Machine-learning estimates, not calculations

Formula & Space group & Case & Theory & Result \\
\hline
2H-MoS2 & P63/mmc & Cr_i interstitial beside Sb at a Mo site & surrogate HSE06 & binding energy evaluated at mid-gap 0.99 eV \\
monoclinic HfO2 & - & nearest-neighbour pair of Mn at an interstitial site and an interstitial Cu atom & estimated HSE06 & defect-pair binding energy for Cu_i(+1) + Mn_i(0) → Cu_i–Mn_i(+1) 0.47 eV \\
wurtzite GaN & P63mc & Sn at a site normally held by Ga with the Cl_i defect as its nearest neighbour & ML-estimated HSE06 & binding energy of the +2 complex -0.61 eV \\
rutile TiO2 & - & one Nb atom in place of a host Ti atom as a nearest neighbour of a single Si atom replacing Ti & estimated HSE06 & binding energy for Nb_Ti(+1) + Si_Ti(0) → Nb_Ti–Si_Ti(+1) 0.04 eV \\
alpha-quartz SiO2 & - & nearest-neighbor pair of interstitial Na and a Na atom at an interstitial site & surrogate HSE06 & binding energy (Fermi level at mid-gap) -1.08 eV \\
bixbyite In2O3 & Ia-3 & Al on In's site next to Sr on In's site & surrogate HSE06 & binding energy (positive if they attract) (Al_In(+1) + Sr_In(0) → Al_In–Sr_In(+1)) 0.69 eV \\
hexagonal BN & - & complex of substitutional Si on the B site and the F interstitial at nearest-neighbour separation & surrogate HSE06 & complex binding energy with E_F at mid-gap 2.04 eV \\
3C-SiC & F-43m & nearest-neighbour pair of B occupying one Si site and a single Be atom replacing Si & estimated HSE06 & E_B (neutral) 0.63 eV \\
wurtzite BeO & - & Be vacancy beside a Fe_Be substitution & surrogate HSE06 & pair binding energy at total charge 0 1.51 eV \\
monoclinic ZrO2 & - & La substituting for Zr next to a single Zr vacancy & surrogate HSE06 & binding energy (positive if they attract) (between neutral defects) 1.32 eV \\
quartz-type GeO2 & - & I in place of one O atom next to Mo on the Ge site & surrogate HSE06 & binding energy for I_O(+1) + Mo_Ge(0) → I_O–Mo_Ge(+1) 0.78 eV \\
zinc-blende SiGe & - & Ni on the Ge sublattice paired with Na at an interstitial site at nearest-neighbour distance, an ordered alloy & estimated HSE06 & binding energy in the neutral charge state 1.18 eV \\
C & Fd-3m & Ag on C's site next to F on C's site & ML-HSE06 & binding energy (attraction positive) for Ag_C(-1) + F_C(+1) → Ag_C–F_C(0) 6.47 eV \\
antiferrodistortive SrTiO3 & - & single Fe atom replacing Ti in the first coordination shell of a single Sr vacancy & estimated HSE06 & binding energy (positive if they attract) (Fe_Ti(+1) + v_Sr(0) → Fe_Ti–v_Sr(+1)) 0.27 eV \\
zinc-blende InP & F-43m & 1NN complex of F at an interstitial site with Sn on the In sublattice & estimated HSE06 & fixed-charge binding energy (q = 0) 0.42 eV \\
cuprite (Cu2O) & - & B_Cu-V_Cu complex & ML-predicted HSE06 & neutral complex dissociation energy 1.91 eV \\